formula; space group; system; method; remark; result
Hf3ScO8; No. 1; Hf vacancy defect; ML-r2SCAN with HSE06 band edges; further charges may be stable; charge-state transition level (0/-) referenced to the VBM 1.30 eV
TaCr3; Fm-3m; -; ML-DFT-r2SCAN; -; intrinsic resistivity at 300 K 11.0 μΩ·cm
Ge(100) [Fd-3m]/Y3Al5O12(110) [Ia-3d] stack; -; -; ML-r2SCAN+rVV10; this method failed a lab check; separation work 1.46 J m⁻²
LaTi2FeCo2Rh; No. 8; -; ML-DFT-r2SCAN; -; estimated band gap 0.00 eV
β-AlGa0.75In0.25O3/β-In0.5Al0.5GaO3 interface, pseudomorphic on β-In0.25Ga1.75O3(−201); -; -; an ML model of a dielectric-dependent hybrid+SOC; this method failed a lab check; conduction band offset ΔE_c (positive if lower in β-AlIn0.25Ga0.75O3) -0.42 eV
Cu16ZnGa6ZrB8S32; No. 82; -; ML-DFT-r2SCAN; -; r2SCAN-calculated ε_inf 8.2
amorphous Zn52Ca33S15 oxide; -; -; ML-r2SCAN+rVV10; a learned potential made the glass; per-atom formation energy -2.29 eV per atom
Mg8B5N10I; No. 1; -; ML-DFT-r2SCAN; -; average LTC at 300 K excluding isotope scattering, from r2SCAN Boltzmann transport calculations 7.2 W/m-K
GeMoO4; No. 65; (100) facet; ML-DFT-r2SCAN; -; E_surf 1.16 J m⁻²
Li2MnGeO4; I-4; -; ML-DFT-r2SCAN; -; m_h* 15.2 m_0
VRh/CdTe(001) interface; -; -; ML-r2SCAN with HSE06 band edges; this method failed a lab check; electron barrier height 0.52 eV
Ca2CuAgS2; No. 187; -; ML-DFT-r2SCAN; -; estimated band gap 0.36 eV
ScZr4TaGe4; No. 83; (210) facet; ML-DFT-PBEsol; -; work function φ 3.87 eV
Cd4GeSiS8; No. 26; -; ML-r2SCAN+rVV10; -; estimated band gap 2.08 eV
CdNi7Ge4O16; No. 62; -; ML-r2SCAN+U; -; formation energy per atom -1.57 eV per atom
NaLi3ZnTeO6; No. 5; -; ML-DFT-r2SCAN; -; K_0 92 GPa
largely disordered ScTa/HfSiO4 gate stack, with 7 O/nm² at the interface; -; -; ML-DFT-r2SCAN; "a learned potential made the glass; this method failed a lab check"; eWF 3.70 eV
Cd3Al/ZrO2 gate stack, with 2 O/nm² at the interface; -; -; ML-DFT-r2SCAN; a learned potential made the glass; unrelaxed W_sep 2.32 J m⁻²
CuCrF6; No. 148; -; ML-r2SCAN+U; -; modulus of elasticity in shear 46.0 GPa
(SiO2)0.588(CaO)0.282(B2O3)0.13 glass; -; -; ML-r2SCAN+rVV10; a learned potential made the glass; Young's modulus 59 GPa
Zr2Ni(101) [I4/mcm]/HfO2(001) [Pbca] stack, fit 3; -; -; ML-r2SCAN+rVV10; this method failed a lab check; separation work 2.57 J m⁻²
Ge/Al0.75Ga0.25As0.9375Sb0.0625 interface, pseudomorphic on GaAs(001); -; -; ML-HSE06+SOC; this method failed a lab check; conduction band offset ΔE_c (positive if lower in Ge) 0.11 eV
crystalline WZrC2 on amorphous HfSiO4 with 2 O/nm² between them; -; -; ML-DFT-r2SCAN; a learned potential made the glass; unrelaxed W_sep 2.14 J m⁻²
In0.4375Ga0.5625As0.8125P0.1875/Al0.4375In0.5625P interface, pseudomorphic on InP(001); -; -; ML-HSE06+SOC; this method failed a lab check; conduction band offset ΔE_c (positive if lower in In0.4375Ga0.5625As0.8125P0.1875) 0.59 eV